Predictions of a model fitted to DFT for known or invented materials

We ran ML-r2SCAN+rVV10 with HSE06 band edges on monoclinic ZnAs2(100) with a cubic TbHg(110) overlayer (remark: this method failed a lab check; 4f levels left out) and found that its electron barrier is 0.4 eV. When V(110) bonded to antifluorite-structured Na2O(111) is calculated with ML-r2SCAN+rVV10 (remark: this method failed a lab check), the work of separation is 0.6 J/m². We ran ML-r2SCAN on the zinc manganese selenide ZnMn2Se4 (I41/amd) and found that its plasma energy in r2SCAN is 2.0 eV. When amorphous Ge30Sb6S64 is calculated with ML-r2SCAN+rVV10 (remark: a learned potential made the glass), the density is 3.0 g/cm³. We ran ML-r2SCAN+rVV10 with HSE06 band edges on monolayer WSSe (S side down) on Zn(10-10) (remark: this method failed a lab check) and found that its electron barrier is 0.5 eV. When amorphous 70SiO2–30ZrO2 (mol%) is calculated with ML-r2SCAN+rVV10 (remark: a learned potential made the glass), the formation energy is -3.1 eV/atom. We ran ML-r2SCAN on Hf2ScNi2 intermetallic (P4/mbm) and found that its predicted band gap is 0.0 eV. When amorphous Ge56Se31Te13 is calculated with ML-r2SCAN+rVV10 (remark: a learned potential made the glass), the Young's modulus is 36 GPa.